Surrogate-model predictions (not calculations).

- In(101) on Y2SiO5(−111) (X2 oxyorthosilicate structure): ML-r2SCAN+rVV10 with HSE06 band edges barrier height ΦBn 2.6 eV
- Be1 Mg1 Te2 in Pna2_1, bismuth-for-tellurium substitution: an ML model of the study of a defect (r2SCAN+rVV10, against HSE06's band edges) (remark: further charges may be stable) mid-gap defect formation energy in the most favourable chemical-potential limit 1.1 eV
- MgAu2GeS4 in I-42m: ML-r²SCAN εs 11
- amorphous 51TiO2·32.3SrO·12.5BaO·4.2Al2O3: ML-r2SCAN+rVV10 (remark: a learned potential made the glass) Young's modulus (Y) 73 GPa
- As1 Cr2 Cs2 H1 O10 in P-1: ML-r²SCAN enthalpy of formation -1.7 eV per atom
- CuAl/InAlAs2(001): ML-r²SCAN interfacial energy γ 1.0 J/m²
- B2 O3 in Ia-3, silicon-for-boron substitution: ML-r2SCAN with HSE06 band edges (remark: further charges may be stable) E(+/0) - E_VBM 4.9 eV
- BaZn2O3 in Immm, Cl on O's site: ML-r2SCAN with HSE06 band edges (remark: further charges may be stable) E(+/0) - E_VBM 3.2 eV
- Ce2 N3 Sc2 Th2 Y3 in Immm: ML-r²SCAN bulk modulus 71 GPa
- Ga4 Ge10 Ir2 Mn5 in P6_3/mmc, (21-30) surface plane: ML-r²SCAN surface energy γ 1.1 J/m²
- Pd1 Sc3 Si2 in Pnma, (101) surface plane: ML-r2SCAN+rVV10 surface energy γ 1.6 J/m²
- HgCdTe2 in Pmn21, Li on Hg's site: ML-HSE06 (remark: further charges may be stable) acceptor ionization energy (0/-) 0.0 eV